Values estimated by a neural network for known or invented materials (not first-principles results)

According to ML-r2SCAN, crystalline Mo3Ru on amorphous HfO2 with 7 O/nm² between them (remark: a learned potential made the glass; this method failed a lab check) has an effective work function of 4.64 eV.
At the ML-r2SCAN level, a neutral O vacancy in Ge5PdTi4O15 [Cmm2] (O-rich) shows an E_form of 3.69 eV.
According to ML-r2SCAN, KNi₂(HPO₄)(H₂PO₄)₃·2H₂O [P1] has a static k value of 5.83.
According to ML-r2SCAN+rVV10, amorphous Zr45Ti33Sc22 oxynitride with 15% N (remark: a learned potential made the glass) has a Young's modulus of elasticity of 142 GPa.
At the ML-r2SCAN with HSE06 band edges level, a Snᵢ center in Sn₂K₂Se₃ [P2₁3] (growth conditions giving the lowest defect formation energy) (remark: further charges may be stable) shows a defect formation energy E^f for a mid-gap Fermi level of 1.72 eV.
According to ML-HSE06, TiTh₇O₁₆ [P1] has a predicted energy gap of 5.00 eV.
At the ML-HSE06 level, a Tb_Ca center in Na₂CaSe₂ [P-3m1] (remark: further charges may be stable; 4f levels left out) shows a donor level (+/0) above E_v of 3.18 eV.
According to ML-r2SCAN, AlInZn [P3m1] has an electrical resistivity at 300 K of 7.0 μΩ-cm.
According to ML-HSE06, VAgRb₂S₄ [Fddd] has a predicted energy gap of 2.34 eV.
According to ML-r2SCAN+rVV10, a dilute S solute in As [R-3m] has a solution enthalpy referenced to the pure solute element of 0.12 eV.
According to ML-RPBE, Ag₄MgP₂(001) [P4₂/mnm] has a DFT-RPBE adsorption energy E_ads of N of 1.21 eV.
According to ML-r2SCAN, ZnBaSe₂(010) [Pmc2₁] has a surface energy per unit area of 0.41 J m⁻².
At the ML-HSE06 + SOC level, the InAs/In₀.₁₈₇₅Ga₀.₈₁₂₅As₀.₃₇₅Sb₀.₆₂₅ heterojunction, strained to InP (001) (remark: this method failed a lab check) shows a valence-band offset (first layer minus the second layer) of -0.45 eV.
At the ML-r2SCAN level, K₂Te₃ [Cmc2₁] shows an electronic part of the relative permittivity at the r²SCAN level of 9.3.
According to ML-HSE06, GaZn₂MoO₆ [P1] has a predicted energy gap of 1.82 eV.
According to ML-r2SCAN, InPd₄Si(100) [Pnma] has a vacuum work function of 4.43 eV.
According to an ML model of a dielectric-dependent hybrid + SOC, the NaSbO₃/CaTiO₃ heterojunction, strained to Sr₀.₅Pb₀.₅Hf₀.₅Ti₀.₅O₃ (001) (remark: this method failed a lab check) has a conduction-band offset (second layer minus the first layer) of 1.54 eV.
According to ML-r2SCAN+rVV10, rhombohedral Bi₂Te₂S(0001) on a rhombohedral NaErS₂(10-14) substrate (remark: this method failed a lab check) has a work of separation per unit area of 0.33 J m⁻².
According to ML-r2SCAN+rVV10 with HSE06 band edges, the TiSe₂/single-layer BiOI junction (remark: this method failed a lab check) has a barrier height Φ_Bn of 0.63 eV.
According to ML-r2SCAN, Nb₂LaNaO₇(100) [P4₁22] has a surface energy per unit area of 1.04 J m⁻².
At the ML-r2SCAN level, Sc2SSe2 [Immm] shows an average LTC at 300 K excluding isotope scattering, from r2SCAN Boltzmann transport calculations of 8.5 W/(m K).
According to ML-r2SCAN, Al₂TiHfGe₂ [P-62m] has a predicted energy gap of 0.00 eV.
At the ML-r2SCAN with hybrid band edges level, a Si channel with an amorphous Zn₀.₉Hf₀.₁O₁.₁ dielectric (remark: a learned potential made the glass; this method failed a lab check) shows a CBO (barrier for electrons) of -0.67 eV.
At the ML-r2SCAN level, WV₂In₂Cs₂O₁₂ [C2/c] shows a bulk modulus B_0 of 50.7 GPa.
At the ML-r2SCAN with HSE06 band edges level, Ce on Sr's site in Sr3GeO5 [P4/ncc] (remark: further charges may be stable) shows a donor level (+/0) above E_v of 4.31 eV.
At the ML-r2SCAN level, Ag₉CaAu₂ [R-3m] shows an E_form of -0.09 eV/atom.
According to ML-r2SCAN, SnLa₂Ge₂ [P4/mbm] (remark: without LO-TO splitting) has a highest Γ-point phonon frequency of 204 1/cm.
According to ML-r2SCAN, amorphous HfSiO₄ covered by crystalline Ru, interfacial oxygen 2 nm⁻² (remark: a learned potential made the glass; this method failed a lab check) has an effective work function of 5.04 eV.
According to ML-r2SCAN, PtRhAgO₄ [P2₁2₁2₁] has an effective hole mass of 4.4 mₑ.
At the ML-r2SCAN+rVV10 level, tetragonal Sn(110) on a tetragonal GdVO₄(110) substrate (remark: this method failed a lab check) shows a work of separation per unit area of 0.47 J m⁻².
According to ML-r2SCAN, W₂TaKTe₃ [P2₁/m] has an E_form of -0.43 eV/atom.
According to ML-r2SCAN, Ga₂CdHfPoO₈ [P2₁] has a m_e* of 1.21 mₑ.